VFe₂Rh (space group P4/mmm, No. 123) was studied in ML-r2SCAN meta-GGA, where its ω_p equals 4.8 eV.
The (10-11) surface of Er3Zn2SnPb3 (space group P-3m1) was studied in ML-r2SCAN meta-GGA, where its work function equals 3.9 eV.